Machine-learning estimates, not calculations

Within ML-estimated r2SCAN+rVV10, P4/mmm TaRu(101) on Pnnm CuSe2(010) is found to have a work of separation of 3 J/m².

a P6$_{3}$/mmc MoTe$_{2}$ (0001)/Pnma Sr$_{2}$Ge (001) junction was studied in ML-estimated r2SCAN+rVV10, where its work of separation equals 0.7 J/m².

Within ML-estimated r2SCAN+rVV10, a Fd$\bar{3}$m HfW$_{2}$ (100)/Pnma Ir$_{2}$Si (010) junction is found to have a work of separation of 5.4 J/m².

Pm-3m NdCd(100) on Fm-3m LiH(100) was studied in ML-estimated r2SCAN+rVV10 (remark: this method failed a lab check: work of separation), where its work of separation equals 0.9 J/m².

an Imma BaAg$_{2}$ (121)/P$\bar{6}$m2 WN (0001) junction was studied in ML-estimated r2SCAN+rVV10, where its work of separation equals 2.8 J/m².

Within ML-estimated r2SCAN+rVV10, Cmcm CaTi2O4(010) on Im-3m Li(110) is found to have a work of separation of 1.7 J/m².

a Pm$\bar{3}$m PdCu$_{3}$ (111)/Pm$\bar{3}$m ErMg (111) junction was studied in ML-estimated r2SCAN+rVV10, where its work of separation equals 3.1 J/m².

Within ML-estimated r2SCAN+rVV10, a P4$_{1}$32 Mo$_{3}$Al$_{2}$C (100)/Fm$\bar{3}$m TaC (100) junction is found to have a work of separation of 3.5 J/m².

a P$\bar{3}$m1 ZrTe$_{2}$ (0001)/P2$_{1}$/m Zn$_{3}$Mo$_{2}$O$_{9}$ (001) junction was studied in ML-estimated r2SCAN+rVV10 (remark: this method failed a lab check: work of separation), where its work of separation equals 0.2 J/m².

Within ML-estimated r2SCAN+rVV10, a Fm$\bar{3}$m ThP (100)/P6/mmm YSi$_{2}$ (11$\bar{2}$0) junction is found to have a work of separation of 1.4 J/m².

Within ML-estimated r2SCAN+rVV10, a Fm$\bar{3}$m YB$_{12}$ (100)/F$\bar{4}$3m ZnS (110) junction (remark: this method failed a lab check: work of separation) is found to have a work of separation of 1 J/m².

Within ML-estimated r2SCAN+rVV10, a P6$_{3}$/mmc Co (0001)/Fdd2 Ag$_{2}$O$_{3}$ (010) junction (remark: this method failed a lab check: work of separation) is found to have a work of separation of 5.6 J/m².

Pnma PdGe(101) on Fd-3m Ti2C(100) was studied in ML-estimated r2SCAN+rVV10, where its work of separation equals 2.7 J/m².

an Im$\bar{3}$m Na (110)/Fm$\bar{3}$m AgBr (100) junction was studied in ML-estimated r2SCAN+rVV10 (remark: this method failed a lab check: work of separation), where its work of separation equals 1.3 J/m².

Pm-3m HfRu(110) on P-3m1 CaI2(0001) was studied in ML-estimated r2SCAN+rVV10 (remark: this method failed a lab check: work of separation), where its work of separation equals 0.2 J/m².

P21/c MoO2(010) on P63/mmc Nb2GaC(0001) was studied in ML-estimated r2SCAN+rVV10, where its work of separation equals 3.9 J/m².

Within ML-estimated r2SCAN+rVV10, the Al (001)/Si-terminated Mo$_{5}$Si$_{3}$ (110) interface (remark: this method has passed no lab check, and failed one on pairs that react) is found to have a work of separation of 2.1 J/m².

Within ML-estimated r2SCAN+rVV10, an Im$\bar{3}$m Li (110)/P6$_{3}$/mmc Zr$_{2}$InN (0001) junction is found to have a work of separation of 2 J/m².

a P$\bar{3}$m1 La$_{2}$O$_{2}$S (01$\bar{1}$1)/R$\bar{3}$m RbTmS$_{2}$ (10$\bar{1}$1) junction was studied in ML-estimated r2SCAN+rVV10, where its work of separation equals 0.9 J/m².

Within ML-estimated r2SCAN+rVV10, a Pm$\bar{3}$m CsBr (110)/I$\bar{4}$2d MgGeAs$_{2}$ (001) junction is found to have a work of separation of 0.3 J/m².

P-31m Ta2N(11-2-1) on P63/mmc Mg(0001) was studied in ML-estimated r2SCAN+rVV10, where its work of separation equals 2.5 J/m².

Within ML-estimated r2SCAN+rVV10, P63mc ZnO(0001)A on Fm-3m RbCl(100) is found to have a work of separation of 0.5 J/m².

a P6$_{3}$/mmc Ti$_{2}$AlN (0001)/Pbcn Mo$_{2}$C (101) junction was studied in ML-estimated r2SCAN+rVV10, where its work of separation equals 4.8 J/m².

a Pm$\bar{3}$m NdCd (111)/I4/mmm MoSi$_{2}$ (001) junction was studied in ML-estimated r2SCAN+rVV10, where its work of separation equals 2.7 J/m².

a Fd$\bar{3}$m ZnGa$_{2}$O$_{4}$ (100)/F$\bar{4}$3m AlSb (110) junction was studied in ML-estimated r2SCAN+rVV10, where its work of separation equals 1.6 J/m².

Within ML-estimated r2SCAN+rVV10, a P$\bar{6}$m2 NbN (10$\bar{1}$1)/I4$_{1}$md TaP (001) junction is found to have a work of separation of 4 J/m².

Within ML-estimated r2SCAN+rVV10, Fm-3m YSe(100) on Pnma ZrPtGe(101) is found to have a work of separation of 1.8 J/m².

I4/mcm W2B(001) on Fd-3m HfMo2(110) was studied in ML-estimated r2SCAN+rVV10, where its work of separation equals 5.5 J/m².

a Fm$\bar{3}$m Cu (100)/R$\bar{3}$m BaTiF$_{6}$ (11$\bar{2}$0) junction was studied in ML-estimated r2SCAN+rVV10 (remark: this method failed a lab check: work of separation), where its work of separation equals 0.4 J/m².

Within ML-estimated r2SCAN+rVV10, a Pm$\bar{3}$m Ni$_{3}$Si (110)/R3m NiS (11$\bar{2}$0) junction is found to have a work of separation of 3 J/m².

a Pm$\bar{3}$m SmRh (111)/P4$_{1}$2$_{1}$2 SiO$_{2}$ (101) junction was studied in ML-estimated r2SCAN+rVV10 (remark: this method failed a lab check: work of separation), where its work of separation equals 3 J/m².

a P$\bar{3}$m1 SiTe$_{2}$ (01$\bar{1}$1)/P$\bar{3}$m1 HfS$_{2}$ (0001) junction was studied in ML-estimated r2SCAN+rVV10 (remark: this method failed a lab check: work of separation), where its work of separation equals 0.2 J/m².